W₂Zn₃O₉ [P2₁/m, No. 11] was studied in ML-r2SCAN, where its stiffness coefficient c66 equals 25 GPa.

Within ML-r2SCAN, NiGe₂O₅ [Pbam, No. 55] is found to have an electron polaron binding energy Ep of 87 meV.

Zr₆RhAg [Pnnm, No. 58] was studied in ML-r2SCAN, where its interband imaginary permittivity ε″ at 0.75 eV equals 62.

AgIr₃W₂ [P4/mmm, No. 123] was studied in ML-r2SCAN, where its reflectance at 650 nm equals 61 %.

Within ML-HSE06, the (010) Mg₃O₂S surface [Pmm2, No. 25] (from the bulk band edges) is found to have a CBM depth below vacuum of 1.7 eV.

Within ML-r2SCAN, Sc3Cu2Zn4 [C2/m] is found to have an avg. Im ε_inter for λ from 800 to 2500 nm of 36.

Within ML-r2SCAN, Al₇Ir₅Sr₆ [P6₃/mcm, No. 193] is found to have a maximum ρλ over the transport axes of 44 ×10⁻¹⁶ Ω m².

Within ML-r2SCAN, CoMnCeP [C222, No. 21] is found to have an interband imaginary permittivity ε″ at 0.75 eV of 39.

Within ML-r2SCAN, CaIr3Si2 [C2/m] is found to have an interband imaginary permittivity ε″ at 2 eV of 18.

Within ML-r2SCAN, Si3Au4As10P4 [P21/c] is found to have a mass per unit volume of 6.4 g/cm^3.

Ga₈HfLa₃ [P3m1, No. 156] was studied in ML-r2SCAN, where its lowest plasmon energy ħω_pl equals 14 eV.

MgCrAsIr3W2 [I4mm] was studied in ML-r2SCAN, where its square root of the mean-square Fermi velocity equals 3.8 ×10⁵ m/s.

Within ML-r2SCAN+rVV10, Mg₆Ca₃Si₅ [P6₃/m, No. 176] is found to have a Young's modulus of elasticity of 101 GPa.

Within ML-r2SCAN, ZnAu₄ [Cmmm, No. 65] is found to have an interband imaginary permittivity ε″ at 0.75 eV of 40.

Within ML-r2SCAN+rVV10, AgGe₁₅Bi₈As₈ [C2, No. 5] is found to have a density of states at the Fermi level of 0.18 per eV per atom.

LiCrPO₄H [P1̄, No. 2] was studied in ML-r2SCAN+U shifted to the HSE06 gap, where its long-wavelength refractive index equals 1.8.